# ML estimates for possibly hypothetical materials (not simulated directly)

Formula, Space group, Functional, Debye temperature [K]
triclinic AlCo2HfZnZr, P1, ML-r²SCAN, 364
Ba(C6H4O2N)(NO3), P-1, ML-r²SCAN+rVV10, 331